ML estimates for real and hypothetical materials (not first-principles results):

[ML-hybrid DFT (HSE06)] CdSnP₂ (I4̄2d), In_Sn (remark: further charges may be stable): trap level Et − Ev (0/−) = 0.02 eV